Surrogate-model predictions

Crystal, Space group, Case, Theory, Remark, Result
bulk 2H-WSe2, -, Mg occupying one W site in the first coordination shell of one Cr atom in an interstitial position, ML-HSE06, -, "complex binding energy, Mg_W(-3) + Cr_i(+1) → Mg_W–Cr_i(-2) 2.1 eV"
polar orthorhombic HfO2, -, W interstitial [+3], ML-HSE06, -, rate-limiting migration barrier 3.14 eV
cubic Y2O3, -, Cl_O substitution beside a Be atom occupying an Y site, ML-HSE06, shallow levels aren't counted, transition level above valence band (+2/0) 1.01 eV
wurtzite GaN, -, C_i-H_i pair, estimated HSE06, shallow levels aren't counted, +1/0 ionization level above the VBM 2.12 eV
wurtzite ZnO, -, Fe_Zn-Cu_i pair, ML-HSE06, -, binding energy associated with Fe_Zn(+1) + Cu_i(+2) → Fe_Zn–Cu_i(+3) -0.81 eV
diamond cubic Si, Fd-3m, single Cl atom replacing Si adjacent to an extra Na atom between lattice sites, ML-HSE06, -, defect-pair binding energy for Cl_Si(0) + Na_i(+1) + 2 e⁻ → Cl_Si–Na_i(-1) 1.06 eV
bulk hexagonal BN, -, Se on N's site next to a vacancy of B, surrogate HSE06, shallow levels aren't counted, +2/+1 level relative to the VBM 0.05 eV
HfZrO4, Pc, "Ca_Hf-Ca_Hf pair, an ordered alloy", ML-HSE06, -, binding energy (positive if they attract) (Ca_Hf(-2) + Ca_Hf(-2) → Ca_Hf–Ca_Hf(-4)) -0.65 eV
C, Fd-3m, Bi_C-C_i complex, ML-HSE06, shallow levels aren't counted, +1/0 ionization level above the VBM 2.11 eV
4H-SiC, -, B_C-H_C complex, ML-predicted HSE06, -, binding energy at E_F = mid-gap 0.29 eV
bixbyite In2O3, Ia-3, Al atom occupying an In site next to Ga in place of one O atom, ML-predicted HSE06, -, energy gain upon Al_In(0) + Ga_O(+3) → Al_In–Ga_O(+3) 1.07 eV
monoclinic ZrO2, P21/c, Sc on Zr's site next to W on Zr's site, ML-predicted HSE06, shallow levels aren't counted, transition level above valence band (0/-1) 3.74 eV
theta-Al2O3, -, complex of N on the O site and a Na atom at an interstitial site, ML-HSE06, -, binding energy with pair and constituents neutral 4.73 eV
litharge-type SnO, -, Hf_Sn-Cl_i complex, ML-predicted HSE06, -, reaction energy gain for Hf_Sn(0) + Cl_i(+1) → Hf_Sn–Cl_i(+1) 0.44 eV
anatase TiO2, I41/amd, "Zr on Ti's site next to interstitial vanadium (V, which isn't a vacancy)", ML-predicted hybrid DFT (HSE06), shallow levels aren't counted, (1+/0) donor level above the valence band 3.41 eV
beta-Ga2O3, C2/m, C_O-V_Ga complex, estimated HSE06, shallow levels aren't counted, depth of the +5/+4 level below the CBM 2.68 eV